Output of a DFT surrogate (not calculations).

- NbRh3 on Si(001), with segregated Sc: ML-r2SCAN with HSE06 band edges (remark: this method failed a lab check) electron barrier 0.55 eV
- film of Sc2Pt on Ge(110): ML-r2SCAN with HSE06 band edges (remark: this method failed a lab check) electron barrier 0.45 eV